Crystal; Symmetry; System; Method; Remark; Result
CsNaMg2Si4O10F2; C2/m; -; ML-DFT (PBEsol); -; ε∞ 2.53
LaPO4(001)–Hf(0001) interface; -; -; ML-r2SCAN+rVV10 with HSE06 band edges; -; n-type SBH 2.38 eV
MnV2InSe8; C2/m; -; ML-r2SCAN+rVV10; -; formation energy per atom -0.67 eV atom⁻¹
junction between In0.375Ga0.625P and In0.5Ga0.5P (substrate: In0.625Al0.375As(001)); -; -; ML-HSE06 with spin–orbit coupling; this method failed a lab check; CBO (In0.5Ga0.5P relative to In0.375Ga0.625P) 0.01 eV
Fd-3m La2Zr2O7(110) on P63/mmc MoSe2(0001); -; -; ML-r2SCAN+rVV10 with HSE06 band edges; -; VBO (La2Zr2O7 relative to MoSe2) -1.31 eV
Na4PH2I3; Fmm2, #42; (111) slab; ML-r2SCAN meta-GGA; -; E_surf 0.15 J/m²
Ga7Sb10Te4Os6Pb; P1; -; ML-r2SCAN+rVV10; -; formation energy per atom -0.14 eV atom⁻¹
Sr3SbP; P2_1/c, #14; -; ML-r2SCAN+rVV10; -; CBM effective mass 0.30 m_e
Nb4Ti3ScB16; P-6m2, #187; -; ML-r2SCAN meta-GGA; -; shear elastic modulus 244 GPa
junction between In0.75Al0.25Sb and CdSe0.5625Te0.4375 (substrate: In0.75Al0.25Sb(110)); -; -; ML-HSE06 with spin–orbit coupling; this method failed a lab check; VBO (In0.75Al0.25Sb relative to CdSe0.5625Te0.4375) 0.90 eV
InAs0.125P0.875/In0.8125Al0.1875As0.75Sb0.25 on In0.375Al0.625As(001); -; -; ML-HSE06 with spin–orbit coupling; this method failed a lab check; VBO (InAs0.125P0.875 relative to In0.8125Al0.1875As0.75Sb0.25) -0.73 eV
scandium oxychloride (ScOCl); Pmmn, #59; Zr incorporated on the Sc sublattice; ML-r2SCAN+rVV10 with HSE06 band edges; further charges may be stable; (1+/0) charge transition level above the VBM 4.82 eV